Properties predicted by machine learning for materials that may not exist:

* hexagonal InGaO3(0001)/tetragonal Sr4P2O(001) interface, coincidence cell 3: ML-r²SCAN+rVV10 (remark: this method failed a lab check) work of separation W_sep 1.40 J/m2
* orthorhombic NiSi(111)/trigonal Pr2O2S(01-11) interface: ML-r²SCAN+rVV10 (remark: this method failed a lab check) work of separation W_sep 1.45 J/m2
* tetragonal ZrS(001)/tetragonal BaSe3(001) interface: ML-r²SCAN+rVV10 (remark: this method failed a lab check) work of separation W_sep 0.72 J/m2
* rock-salt NdS(100)/hexagonal Hf2S(10-12) interface: ML-r²SCAN+rVV10 (remark: this method failed a lab check) work of separation W_sep 1.93 J/m2
* fcc Pt(100)/orthorhombic BaAg2(121) interface: ML-r²SCAN+rVV10 (remark: this method failed a lab check) work of separation W_sep 2.96 J/m2
* P-3m1 HfS2(0001) on F-43m BeS(110): ML-r²SCAN+rVV10 (remark: this method failed a lab check) work of separation W_sep 0.22 J/m2
* Fm-3m LaMg3(110) on P-3m1 BaMg2As2(10-11): ML-r²SCAN+rVV10 (remark: this method failed a lab check) work of separation W_sep 0.84 J/m2
* F-43m YPtSb(110) on P63mc Ru7B3(0001): ML-r²SCAN+rVV10 (remark: this method failed a lab check) work of separation W_sep 3.39 J/m2